Estimates, from a fitted model

# ML-estimated hardness [GPa]; ML-estimated coefficient of thermal conductivity [W/(m K)]
Gd3Ga6AsO16: 8.6, 2.4
Bi1.85Sb0.15O3 (Pccn): 3.06, 1.1
La0.027Pr0.873Ru4Sb12 (No. 204): 4.81, 2.2
K2Zr2S7In (No. 12): 2.03, 1.3
holmium hexaboride: 23.0, 43
LiNbSe3: 1.98, 1.3
B4N: 37.5, 100
SbCoPtAl: 6.5, 13